These notes report only estimates from a machine-learned model of what the named methods would give, not calculations or measurements. Some random noise has been added.

For Sn at a site normally held by La as a nearest neighbour of a vacancy on the Al sublattice in LaAlO3 (R-3c), the binding energy (energy released when two neutral defects form a neutral pair) expected from ML-HSE06 is 3.9 eV.
Within the ML-HSE06 approximation, the binding energy (neutral pair relative to its separate neutral parts, positive if bound) for the Ca-on-In substitution immediately neighbouring one Sb atom in place of a host O atom in In2O3 (Ia-3) takes the value about 1.0 eV.
Within ML-HSE06, the pair stabilization energy (energy saved by combining two neutral defects into a neutral complex) for a single H atom replacing N adjacent to an extra Ta atom between lattice sites in cubic BN comes to 7.5 eV.
[ML-r2SCAN] The segregation energy per atom (most stable interface position minus a position inside the semiconductor) for Nb at an interstitial site located at the Si(111)/LaGe boundary (remark: an idealized interface) is about -1.86 eV.
For a system consisting of Y2O3 (Ia-3) containing Se on the O sublattice and one Bi atom in place of a host Y atom as nearest neighbours, the ML-HSE06 pair dissociation energy (energy needed to split the neutral pair into isolated neutral defects) is 0.4 eV.
Our ML-r2SCAN estimate of the work of separation for the Pt(111)/Ti-ended 211 MAX-type Ti2AlC(0001) interface after the addition of B at a dose of 8.9e14 cm^-2 (remark: not checked against measurements) is 4.7 J/m².
